Machine-learning estimates, not calculations

estimated r²SCAN+rVV10 predicts that hexagonal Zr<sub>5</sub>Al<sub>3</sub>C (0001)/rhombohedral Al<sub>2</sub>O<sub>3</sub> (0001) (remark: this method failed a lab check: work of separation) has a work of separation of 2.6 J/m^2.
estimated r²SCAN+rVV10 gives hexagonal Nb<sub>2</sub>AlC (0001)/cubic GaAs (111)B (remark: this method failed a lab check: work of separation) a work of separation of 3.6 J/m^2.
estimated r²SCAN+rVV10 gives Co (0001) bonded to tungsten carbide-type MoC (10−10) (remark: this method has passed no lab check, and failed one on pairs that react) a work of separation of 4.7 J/m^2.
estimated r²SCAN+rVV10 gives orthorhombic ZrGe<sub>2</sub> (010)/rhombohedral KYS<sub>2</sub> (10-11) (remark: this method failed a lab check: work of separation) a work of separation of 0.8 J/m^2.